{"compound": "Ca2ZrS4", "space_group": "Pbam", "method": "ML-hybrid DFT (HSE06)", "estimated band gap [eV]": 2.22}
{"compound": "Mg6Ge2Te3Se5S6", "space_group": "No. 2", "method": "ML-hybrid DFT (HSE06)", "estimated band gap [eV]": 1.42}
{"compound": "Ba2V3(PF6)F18", "space_group": "No. 155", "method": "ML-hybrid DFT (HSE06)", "estimated band gap [eV]": 5.11}
{"compound": "CaCdSe2", "space_group": "No. 129", "method": "ML-hybrid DFT (HSE06)", "estimated band gap [eV]": 1.85}
{"compound": "In3WN5", "space_group": "No. 122", "method": "ML-hybrid DFT (HSE06)", "estimated band gap [eV]": 1.84}
{"compound": "Tl17Sc6MoO36", "space_group": "No. 1", "method": "ML-hybrid DFT (HSE06)", "estimated band gap [eV]": 0.44}
{"compound": "La6PtBr10", "space_group": "No. 2", "method": "ML-hybrid DFT (HSE06)", "estimated band gap [eV]": 0.82}
{"compound": "LiPbCoF8", "space_group": "No. 82", "method": "ML-hybrid DFT (HSE06)", "estimated band gap [eV]": 3.86}